Machine-learning estimates, not calculations

According to ML-predicted r2SCAN+rVV10, the cubic Rh$_{2}$P(111)/tetragonal CrO$_{2}$(101) interface has an interface separation energy of 1.81 J/m2.

At the ML-predicted r2SCAN+rVV10 level, the orthorhombic Mo$_{2}$C(101)/trigonal MgI$_{2}$(0001) interface (remark: this method failed a lab check: work of separation) shows an interface separation energy of 0.56 J/m2.

According to ML-predicted r2SCAN+rVV10, the cubic Pt(100)/rhombohedral Bi$_{2}$Te$_{2}$Se(0001) interface (remark: this method failed a lab check: work of separation) has an interface separation energy of 1.62 J/m2.

According to ML-predicted r2SCAN+rVV10, the Cu(111)–TiO$_{2}$(001) (brookite structure) interface (remark: this method failed a lab check: a work of adhesion's change between two substrates) has a work of interfacial separation per unit area of 1.12 J/m2.